compound & symmetry & functional & mean interband ε2 from 800 to 2500 nm \\
\hline
Y₂HfGa₃Zn₄ & P4̄m2, #115 & ML-DFT-r2SCAN & 33 \\
Y2Pd4In3 & Cmce & ML-DFT-r2SCAN & 44 \\
Hf15Si4Sn6Ge2 & Cmce & ML-DFT-r2SCAN & 33 \\
MnCo₂Ga₄ & P4/mmm, #123 & ML-DFT-r2SCAN & 27 \\
La₉In₁₀CuNi₃Ag₆Pt₂ & Pmm2, #25 & ML-DFT-r2SCAN & 37 \\
HfLu₅Al₂ & Cm, #8 & ML-DFT-r2SCAN & 40 \\
Ti₂MoB₂ & P4/mbm, #127 & ML-DFT-r2SCAN & 31 \\
ZrTiZn & Amm2, #38 & ML-DFT-r2SCAN & 48 \\
Ca₂AuSn₃ & Fmmm, #69 & ML-DFT-r2SCAN & 21 \\
Ti3Ta2MoB4 & I422 & ML-DFT-r2SCAN & 33 \\
SrPd2Ag10 & Fmmm & ML-DFT-r2SCAN & 35 \\
Y3ZrIn13RuPt13 & R3m & ML-DFT-r2SCAN & 41 \\
La₂AgBi & P4/mmm, #123 & ML-r2SCAN+rVV10 & 26 \\
V₄PtTiC₂ & P6̄m2, #187 & ML-DFT-r2SCAN & 51 \\
Ca₂PdSn₃ & Pbcn, #60 & ML-DFT-r2SCAN & 22 \\
HfTaAl & Pnma & ML-DFT-r2SCAN & 39 \\
V13Ga2Pd4Rh & Pm-3 & ML-DFT-r2SCAN & 62 \\
Hf₂AuSb & P2₁/m, #11 & ML-DFT-r2SCAN & 25 \\
YPt₃Ag₂ & P6/mmm, #191 & ML-DFT-r2SCAN & 36 \\
AgYCa₂O & P4/mmm, #123 & ML-DFT-r2SCAN & 17 \\
Sr₃As₂O & Cmcm, #63 & ML-r2SCAN+rVV10 & 3 \\
Li3Hf8Sc4Ti3Nb6 & P1 & ML-DFT-r2SCAN & 50 \\
Sc₃Ir₂Ge₄ & C2/m, #12 & ML-DFT-r2SCAN & 30 \\
Ta₃Os & Pm3̄n, #223 & ML-DFT-r2SCAN & 47 \\